Neural-network predictions:

Compound, Method, Remark, Density [g/cc]
amorphous Ba42Y23La35, ML-r²SCAN, a learned potential made the glass, 4.82
amorphous 37.4Ta2O5–25.2Al2O3–37.4SiO2 (mol%), ML-r²SCAN+rVV10, a learned potential made the glass, 5.22